Surrogate-model predictions

1. Pm-3m BaMoO3(100) on P63/mcm Sc5Ge3(10-10): estimated r2SCAN+rVV10 work of separation 3 J/m²
2. rhodium(111)–C40-structured tantalum disilicide (0001) interface: estimated r2SCAN+rVV10 (remark: this method has passed no lab check, and failed one on pairs that react) work of separation 5.2 J/m²
3. cubic tantalum(110)/cubic cobalt disilicide (110): estimated r2SCAN+rVV10 work of separation 4.73 J/m²
4. hexagonal pentatitanium trisilicide (10-10)/orthorhombic Pd₃B(010): estimated r2SCAN+rVV10 work of separation 4.02 J/m²
5. cubic Nb₃Al₂C(100)/trigonal platinum ditelluride (0001): estimated r2SCAN+rVV10 work of separation 1.53 J/m²
6. sodium(110)–lithiophosphate-structured lithium phosphate (010) interface: estimated r2SCAN+rVV10 (remark: this method failed a lab check: a work of adhesion's change between two substrates) work of separation 0.37 J/m²
7. tetragonal NbIr(110)/tetragonal La₂BiO₂(103): estimated r2SCAN+rVV10 work of separation 2.27 J/m²
8. cubic thorium(100)/cubic YMg(110): estimated r2SCAN+rVV10 work of separation 1.91 J/m²
9. monoclinic Cu₂SiS₃(010)/monoclinic LiTa₃O₈(110): estimated r2SCAN+rVV10 work of separation 0.68 J/m²
10. tetragonal V₃B₂(100)/rhombohedral strontium cyanamide (11-20): estimated r2SCAN+rVV10 (remark: this method failed a lab check: work of separation) work of separation 1.63 J/m²
11. tetragonal Zr₂Ni(211)/tetragonal tin(110): estimated r2SCAN+rVV10 work of separation 2.72 J/m²
12. cubic V₃Sb(100)/orthorhombic nickel monoboride (111): estimated r2SCAN+rVV10 work of separation 3.63 J/m²
13. cubic yttrium sesquicarbide (110)/cubic vanadium(110): estimated r2SCAN+rVV10 work of separation 4.08 J/m²
14. Pm-3m SrMg(110) on P42/mnm MoO2(001): estimated r2SCAN+rVV10 work of separation 1.93 J/m²
15. Pm-3m ZrIr3(111) on P3221 SiO2(10-10): estimated r2SCAN+rVV10 (remark: this method failed a lab check: work of separation) work of separation 3.16 J/m²
16. Cmcm CaAg(111) on P4/mmm TiAlN2(001) [rock salt (100)]: estimated r2SCAN+rVV10 work of separation 1.19 J/m²
17. nickel monoaluminide (110)–fluorite-structured lead fluoride (110) interface: estimated r2SCAN+rVV10 (remark: this method failed a lab check: a work of adhesion's change between two substrates) work of separation 0.9 J/m²
18. hexagonal gallium nitride (11-20)/tetragonal La₂Pd₂O₅(100): estimated r2SCAN+rVV10 work of separation 1.44 J/m²
19. hexagonal rhenium(0001)/hexagonal cadmium sulfide (11-20): estimated r2SCAN+rVV10 (remark: this method failed a lab check: work of separation) work of separation 1.96 J/m²
20. Pm-3m TmTl(110) on P42/mnm IrO2(101): estimated r2SCAN+rVV10 work of separation 3.78 J/m²
21. Ta(110) on BaWO4(101) (scheelite structure): estimated r2SCAN+rVV10 (remark: this method failed a lab check: a work of adhesion's change between two substrates) work of separation 0.87 J/m²
22. P63/mcm Sc5Si3(10-10) on P6/mmm YSi2(10-11): estimated r2SCAN+rVV10 work of separation 2.31 J/m²
23. cubic HfW₂(100)/hexagonal zinc oxide (11-20): estimated r2SCAN+rVV10 (remark: this method failed a lab check: work of separation) work of separation 3.35 J/m²
24. P63/mmc Tm(10-11) on Pm-3m FeCo(110): estimated r2SCAN+rVV10 work of separation 3.6 J/m²